Output of a DFT surrogate.

ML-r2SCAN+rVV10 predicts that amorphous As20S80 (remark: a learned potential made the glass) has a Young's modulus of elasticity of 11.1 GPa.
ML-r2SCAN+rVV10 gives melt-quenched amorphous SnO2–ZrO2–WO3 (51 mol% SnO2, 28 mol% ZrO2, 21 mol% WO3) (remark: a learned potential made the glass) a Young's modulus of elasticity of 103 GPa.
ML-r2SCAN+rVV10 predicts that amorphous Si82B18 oxynitride with 59% N (remark: a learned potential made the glass) has a Young's modulus of elasticity of 166 GPa.
ML-r2SCAN+rVV10 predicts that melt-quenched amorphous Te53Ge30Zn17 (remark: a learned potential made the glass) has a Young's modulus of elasticity of 29.4 GPa.
ML-r2SCAN+rVV10 gives melt-quenched amorphous La2O3–SiO2 (37 mol% La2O3, 63 mol% SiO2) (remark: a learned potential made the glass) a Young's modulus of elasticity of 77 GPa.
ML-r2SCAN+rVV10 predicts that melt-quenched amorphous HfO2–TiO2–Y2O3–SiO2 (45.2 mol% HfO2, 33.3 mol% TiO2, 7.5 mol% Y2O3, 14 mol% SiO2) (remark: a learned potential made the glass) has a Young's modulus of elasticity of 124 GPa.
ML-r2SCAN+rVV10 predicts that melt-quenched amorphous Nb2O5-ZrO2-SiO2 (molar ratio 63.9:21.3:14.8) (remark: a learned potential made the glass) has a Young's modulus of elasticity of 71 GPa.
ML-r2SCAN predicts that amorphous Mo47Ni43Ta10 (remark: a learned potential made the glass; the modulus is about 15% above a fully relaxed glass's) has a Young's modulus of elasticity of 161 GPa.
ML-r2SCAN+rVV10 gives melt-quenched amorphous BaO–HfO2 (66 mol% BaO, 34 mol% HfO2) (remark: a learned potential made the glass) a Young's modulus of elasticity of 52.7 GPa.
ML-r2SCAN+rVV10 predicts that melt-quenched amorphous Si43Sb33Te24 (remark: a learned potential made the glass) has a Young's modulus of elasticity of 40.2 GPa.
ML-r2SCAN+rVV10 predicts that melt-quenched amorphous Hf0.67Si0.33O0.8N0.8 (remark: a learned potential made the glass) has a Young's modulus of elasticity of 157 GPa.
ML-r2SCAN+rVV10 gives melt-quenched amorphous HfO2–CaO (67 mol% HfO2, 33 mol% CaO) (remark: a learned potential made the glass) a Young's modulus of elasticity of 117 GPa.
ML-r2SCAN+rVV10 predicts that melt-quenched amorphous La2O3–Al2O3–TiO2–SiO2 (22 mol% La2O3, 19.9 mol% Al2O3, 36.9 mol% TiO2, 21.3 mol% SiO2) (remark: a learned potential made the glass) has a Young's modulus of elasticity of 95 GPa.
ML-r2SCAN+rVV10 predicts that melt-quenched amorphous Se44La44Ge12 (remark: a learned potential made the glass) has a Young's modulus of elasticity of 47.1 GPa.
ML-r2SCAN+rVV10 predicts that melt-quenched amorphous In2O3–La2O3–GeO2 (33.3 mol% In2O3, 25.4 mol% La2O3, 41.3 mol% GeO2) (remark: a learned potential made the glass) has a Young's modulus of elasticity of 86 GPa.
ML-r2SCAN+rVV10 predicts that melt-quenched amorphous Sb78In17Ga5 (remark: a learned potential made the glass) has a Young's modulus of elasticity of 36.0 GPa.
ML-r2SCAN predicts that amorphous Ni88W12 (remark: a learned potential made the glass; the modulus is about 15% above a fully relaxed glass's) has a Young's modulus of elasticity of 141 GPa.
ML-r2SCAN predicts that a-Ni86Ta14 (remark: a learned potential made the glass; the modulus is about 15% above a fully relaxed glass's) has a Young's modulus of elasticity of 137 GPa.
ML-r2SCAN+rVV10 gives amorphous Ba39Si40Se21 (remark: a learned potential made the glass) a Young's modulus of elasticity of 33.6 GPa.
ML-r2SCAN+rVV10 gives amorphous Sb52Ge11Se31S6 (remark: a learned potential made the glass) a Young's modulus of elasticity of 26.2 GPa.
ML-r2SCAN+rVV10 predicts that melt-quenched amorphous Zr0.42Ga0.22Ge0.21Si0.15O0.85N0.69 (remark: a learned potential made the glass) has a Young's modulus of elasticity of 132 GPa.
ML-r2SCAN+rVV10 predicts that melt-quenched amorphous Na2O–Nb2O5–SiO2–In2O3 (43 mol% Na2O, 24.6 mol% Nb2O5, 24.6 mol% SiO2, 7.9 mol% In2O3) (remark: a learned potential made the glass) has a Young's modulus of elasticity of 53 GPa.
ML-r2SCAN+rVV10 predicts that melt-quenched amorphous Se76Nb22Si2 (remark: a learned potential made the glass) has a Young's modulus of elasticity of 21.4 GPa.
ML-r2SCAN+rVV10 predicts that amorphous B72Zr15Ni13 oxide (remark: a learned potential made the glass) has a Young's modulus of elasticity of 56 GPa.
ML-r2SCAN+rVV10 gives amorphous S43Y37P20 oxide (remark: a learned potential made the glass) a Young's modulus of elasticity of 59 GPa.
ML-r2SCAN+rVV10 predicts that melt-quenched amorphous TeO2-SnO2-ZrO2 (molar ratio 79:16:5) (remark: a learned potential made the glass) has a Young's modulus of elasticity of 51.9 GPa.
ML-r2SCAN+rVV10 predicts that amorphous N83Zr17 oxide (remark: a learned potential made the glass) has a Young's modulus of elasticity of 43.3 GPa.
ML-r2SCAN+rVV10 gives melt-quenched amorphous Te65Sb27Ge8 (remark: a learned potential made the glass) a Young's modulus of elasticity of 21.1 GPa.
ML-r2SCAN+rVV10 predicts that melt-quenched amorphous Sb41W39Se20 (remark: a learned potential made the glass) has a Young's modulus of elasticity of 60 GPa.
ML-r2SCAN+rVV10 gives melt-quenched amorphous Al2O3–K2O–SiO2–SrO (44.2 mol% Al2O3, 22.5 mol% K2O, 21.7 mol% SiO2, 11.7 mol% SrO) (remark: a learned potential made the glass) a Young's modulus of elasticity of 62 GPa.
ML-r2SCAN gives a-Co71B20Si9 (remark: a learned potential made the glass; the modulus is about 15% above a fully relaxed glass's) a Young's modulus of elasticity of 187 GPa.
ML-r2SCAN+rVV10 gives melt-quenched amorphous Te63Sb29Ge8 (remark: a learned potential made the glass) a Young's modulus of elasticity of 21.1 GPa.